## Ag8 Bi7 F32 Sc1 (I4/mmm, No. 139)
ML-r²SCAN0 results
formation energy from the elements: -2.31 eV atom⁻¹

## K1 O12 Ti6 (C2/m, No. 12)
ML-r2SCAN results
formation energy from the elements: -3.23 eV atom⁻¹

## Mo1 S2 Te2 Zr1 (P-6m2, No. 187)
ML-optB86b-vdW results
formation energy from the elements: -0.88 eV atom⁻¹

## Mg5 Mn2 O8 (Immm, No. 71)
ML-r²SCAN+U results
formation energy from the elements: -2.69 eV atom⁻¹

## Cu1 La1 N1 Nb1 O8 (P1, No. 1)
ML-r2SCAN results
formation energy from the elements: -1.85 eV atom⁻¹

## Cd1 Ga2 O4 (R-3m, No. 166)
ML-r2SCAN results
formation energy from the elements: -1.73 eV atom⁻¹

## Bi1 Cd1 Sb1 (Cmcm, No. 63)
ML-r²SCAN+rVV10 results
formation energy from the elements: 0.06 eV atom⁻¹

## ZrTi5Co6 (Cmmm)
ML-PBEsol results
formation energy from the elements: -0.39 eV atom⁻¹

## Ca1 In5 V3 Y1 (Cmc2₁, No. 36)
ML-r2SCAN results
formation energy from the elements: -0.30 eV atom⁻¹

## Li5Sc2In3F20 (P4/mmm)
ML-r2SCAN results
formation energy from the elements: -3.33 eV atom⁻¹

## F3 K1 Tl2 (Immm, No. 71)
ML-r2SCAN results
formation energy from the elements: -2.19 eV atom⁻¹

## Cs5BiPO3 (Cmc21)
ML-r²SCAN+rVV10 results
formation energy from the elements: -1.41 eV atom⁻¹

## MoIrZn (P4mm)
ML-r2SCAN results
formation energy from the elements: -0.22 eV atom⁻¹

## Ir3 Ru2 Sb7 Te14 (P3m1, No. 156)
ML-r²SCAN+rVV10 results
formation energy from the elements: -0.21 eV atom⁻¹

## Zr2IrZn (Fm-3m)
ML-r2SCAN results
formation energy from the elements: -0.56 eV atom⁻¹

## Au3 Pb1 Rb2 (Pmma, No. 51)
ML-r2SCAN results
formation energy from the elements: -0.34 eV atom⁻¹